Output of a DFT surrogate for materials that may not exist (not simulated directly):

Task: estimate the ML-DFT-r2SCAN result for V_{Ti}× in Ti4Al3B2 (P4/mmm, tetragonal) (under titanium-rich conditions).
Answer: energy of formation 2.96 eV

Task: estimate the ML-DFT-r2SCAN result for the (101) TaNb3Ru4 surface (P4/mmm, tetragonal).
Answer: surface energy σ 2.43 J/m2

Q: What does ML-r2SCAN+rVV10 give for amorphous Si–B–O–N (38 at.% Si, 2.4 at.% B, 19.7 at.% O and 39.9 at.% N) (remark: a learned potential made the glass)?
A: The formation energy relative to the pure elements is -1.57 eV per atom.

Q: What does ML-r2SCAN+rVV10 give for CsVW2S6 (P-62m) (temperature: 300)?
A: The κL (avg., isotopically pure, 300 K, r2SCAN-BTE) is 10.3 W m-1 K-1.

Q: What does ML-r2SCAN+rVV10 with HSE06 band edges give for Fm-3m CrN(100) on P2/c InTaO4(010)?
A: The valence-band offset (CrN minus InTaO4) is 2.84 eV.

Q: What does ML-r2SCAN with HSE06's shift give for amorphous Ge11Sb13As5Te71 (remark: a learned potential made the glass; this method failed a lab check)?
A: The estimated Tauc-plot optical bandgap is 0.57 eV.

Task: estimate the ML-r2SCAN+rVV10 result for RuAl(100) covered by MgCl2(0001) (remark: this method failed a lab check).
Answer: W_sep 0.62 J/m2

Task: estimate the ML-DFT-r2SCAN result for I-doped Ta at 700 K.
Answer: grain-boundary segregation free energy ΔG_seg -1.23 eV

Q: What does ML-r2SCAN+rVV10 give for BaGeO3(001) covered by Hf(0001) (remark: this method failed a lab check)?
A: The W_sep is 1.48 J/m2.

Task: estimate the ML-DFT-r2SCAN result for a dilute Ac solute in Mo (Im-3m).
Answer: solution enthalpy referenced to the pure solute element 4.35 eV

Q: What does an ML model of a learned potential give for amorphous Al–La–Si–Ta–O (10.9 at.% Al, 11.3 at.% La, 10.2 at.% Si, 4 at.% Ta and 63.6 at.% O)?
A: The specific mass is 4.60 g/cm^3.

Q: What does ML-DFT-r2SCAN give for the (10-10) Li2Zn4Fe3Sn13 surface (P-62m, hexagonal)?
A: The surface energy σ is 0.52 J/m2.

Q: What does ML-DFT-r2SCAN give for CaCdAs2O7 (P-1, triclinic) (remark: without LO-TO splitting)?
A: The highest Γ-point phonon frequency is 911 cm⁻¹.

Task: estimate the ML-r2SCAN+rVV10 result for the (010) surface of RbGaC9Te2 (C2/m).
Answer: work function φ 3.70 eV

Task: estimate the ML-DFT-r2SCAN result for an amorphous SiO2–HfO2 dielectric stack incorporating a layer of Ba–Ag–O with cation fractions of 75% Ba and 25% Ag (remark: a learned potential made the glass; this method failed a lab check; the HfO2 is largely crystalline).
Answer: ΔVT -1.344 V

Q: What does ML-DFT-r2SCAN give for As2SnO5 (Cmcm, orthorhombic)?
A: The hole effective mass mp* is 1.50 mₑ.

Q: What does ML-HSEsol give for Sc4Cd2Bi4Te7Se7 (Cc, monoclinic)?
A: The estimated bandgap energy is 1.23 eV.

Task: estimate the ML-r2SCAN+rVV10 with HSE06 band edges result for an AuSn(10-10)/InGaAs2(100) [zincblende (110)] Schottky contact (remark: this method failed a lab check).
Answer: n-SBH 0.20 eV

Q: What does ML-r2SCAN+rVV10 give for (H3O)Br·H2O (P21/c)?
A: The electron band mass is 0.41 mₑ.

Task: estimate the ML-r2SCAN with HSE06 band edges result for Mg on O's site in CaZn(CO3)2 (R-3) (remark: further charges may be stable).
Answer: E(0/-) - E_VBM 4.58 eV

Q: What does ML-DFT-r2SCAN give for the (010) surface of Mg2SbGa2 (C2/m)?
A: The surface energy σ is 0.52 J/m2.

Task: estimate the ML-DD-RSH-CAM result for Ce_{In} in In3AlAs4 (P-43m, cubic) (remark: further charges may be stable).
Answer: E(+/0) - E_VBM 0.08 eV

Task: estimate the ML-r2SCAN+rVV10 result for amorphous N76Zr13Al11 oxynitride with 60% N (remark: a learned potential made the glass).
Answer: gravimetric density 3.42 g/cm^3

Q: What does ML-r2SCAN+rVV10 give for the Cu(111)–1L-GeSe interface?
A: The Wad (unrelaxed) is 1.21 J/m2.